These calculated values have been blurred a little, so none is exact

## baddeleyite-type HfO2, complex of nitrogen on the oxygen site and silicon at a hafnium site
approximate HSE06 results
remark: some electrons of N_O–Si_Hf(-2) may be the host's own
energy released by the reaction N_O(-1) + Si_Hf(-1) → N_O–Si_Hf(-2): -0.29 eV